Predictions of a model fitted to DFT for materials that may not exist (not first-principles results):

When Ba$_5$Al$_3$Ga$_3$O$_{14}$ (Cmc2$_1$, orthorhombic) is calculated with ML-hybrid DFT (HSE06), the birefringence magnitude is 0.018.

When BiCu$_2$O$_2$(PO$_4$) (Pnma, orthorhombic) is calculated with ML-r2SCAN and HSE06, the birefringence magnitude is 0.124.